Formula, Method, Result
CuCl(110) (F-43m)/CuGaS2(101) (I-42d) heterostructure, ML-r²SCAN+rVV10 with HSE06 band edges, VBO (CuCl − CuGaS2) 0.01 eV
AgAlSe2(101) (I-42d)/CdSe(110) (F-43m) heterostructure, ML-r²SCAN+rVV10 with HSE06 band edges, VBO (AgAlSe2 − CdSe) 0.05 eV
BN(0001) (P6_3/mmc)/RbN3(001) (I4/mcm) heterostructure, ML-r²SCAN+rVV10 with HSE06 band edges, VBO (BN − RbN3) -0.14 eV
BaF2(111) (Fm-3m)/BaTiF6(11-20) (R-3m) heterostructure, ML-r²SCAN+rVV10 with HSE06 band edges, VBO (BaF2 − BaTiF6) 1.06 eV